However they are worded, all statements below give machine-learned estimates of the named method's results, not calculations or measurements. Some random noise has been added.

For the pair binding energy for a defect pair in monolayer WSe2 with the Fe adatom next to an added F atom on top of the layer (remark: all defects neutral), the ML-estimated HSE06 value is 3.7 eV.
Note on Ge occupying one Zr site next to a single Bi atom replacing Si in ZrSiO4 (remark: all defects neutral): defect-defect binding energy with ML-estimated HSE06 is 1.0 eV.
In ML-estimated HSE06, the pair stabilization energy (energy saved by combining two neutral defects into a neutral complex) associated with the Zn_i defect adjacent to one Li atom in an interstitial position in SiC (P63mc) is 1.08 eV.
For Mn substituting for Si in the first coordination shell of a single Na interstitial in Si3N4, the binding energy (cost of moving the two defects far apart, all species neutral) at the ML-estimated HSE06 level of theory is 4.59 eV.
Entry for the nearest-neighbour configuration of substitutional Ba on the Si site and substitutional Bi on the C site in 4H-SiC: ML-estimated HSE06 pair dissociation energy (energy needed to split the neutral pair into isolated neutral defects) = 1.7 eV.
The pair binding energy (energy of the isolated neutral defects minus that of the neutral pair) for Cd on the Ga sublattice with B at an interstitial site as its nearest neighbour in zinc-blende GaSb, according to ML-estimated HSE06, is 0.7 eV.
